formula, space group, functional, resistivity times mean free path along worst axis [×10⁻¹⁶ Ω m²]
orthorhombic Al6 Sc1 Y5, Immm, ML-r²SCAN, 29.6
tetragonal Ga1 Pt5 Te1, P4/mmm, ML-r²SCAN, 21.2
tetragonal In1 Ir2 Mo1, P4/mmm, ML-r²SCAN, 10.4
orthorhombic Ag3 Cu2 In5, Cmc21, ML-r²SCAN, 20.0
Sc5Dy2Ir, I4/mcm, ML-r²SCAN, 34.3
monoclinic P2 Pd8 Sn1, C2/m, ML-r²SCAN, 20.9
orthorhombic As1 B1 Ca1, Fmmm, ML-r²SCAN, 191
orthorhombic Ge1 O2 Ti2, Cmcm, ML-r²SCAN, 71
monoclinic La1 Nb1 Pd1 S1 Te1, P2/m, ML-r²SCAN, 95
triclinic Be2 Co1 Fe1 Nb4 Ta2, P-1, ML-r²SCAN, 22.0
monoclinic Ca3 La1 Mn4 O12, Pm, ML-r²SCAN+U, 43.7
tetragonal Cu9 Ge2 Zn1, P4/mmm, ML-r²SCAN, 9.6
trigonal Ga2 Mn1 Ni3, P-3m1, ML-r²SCAN, 13.4
ZnGaMo5, Ibam, ML-r²SCAN, 18.5
orthorhombic P1 Pd3 W3 Zr2, Pma2, ML-r²SCAN, 55
hexagonal Ag10 Pd13 Sb1 Sn14 Ti7, P-6m2, ML-r²SCAN, 79
orthorhombic Au10 Ca1 Ga2, Fmmm, ML-r²SCAN, 19.8
tetragonal Ge2 Sc6 Sr1, P4/mmm, ML-r²SCAN, 106
trigonal Cu1 O2 Se2 Sr2 Zn1, P3m1, ML-r²SCAN, 307
Ca2Ru2BP2, C2/m, ML-r²SCAN, 92
rhombohedral La3 O1 S3, R-3, ML-r²SCAN+rVV10, 103
tetragonal Ca1 Ga2 Ir1 Pd1, P4/nmm, ML-r²SCAN, 22.8
orthorhombic Co3 Ga2 Nd1, Cmmm, ML-r²SCAN, 33.2
hexagonal Ir1 Pt3 Sc2, P63/mmc, ML-r²SCAN, 19.6